Surrogate-model predictions

compound, functional, remark, work of separation [J/m²]
VNi₃ (112)/RbNdO₂ (101̄4) junction, ML-estimated r²SCAN+rVV10, this method failed a lab check: work of separation, 1.24
cesium hydride (100)/cubic cadmium selenide (100) junction, ML-estimated r²SCAN+rVV10, -, 0.73
I-42d CdSiAs2(110) on P21/c LaVO4(010), ML-estimated r²SCAN+rVV10, -, 0.91
PtCoO₂ (0001)/rhodium silicide (111) junction, ML-estimated r²SCAN+rVV10, -, 5.11
lead (001)/CuAl2-type ditantalum boride (101) interface, ML-estimated r²SCAN+rVV10, "this method has passed no lab check, and failed one on pairs that react", 2.22
ruthenium dioxide (110)/Mo₃Ga (100) junction, ML-estimated r²SCAN+rVV10, -, 3.67
Co₂Al₉ (001)/nickel monosilicide (111) junction, ML-estimated r²SCAN+rVV10, -, 3.42
KHoS₂ (101̄4)/magnesium oxide (100) junction, ML-estimated r²SCAN+rVV10, -, 0.56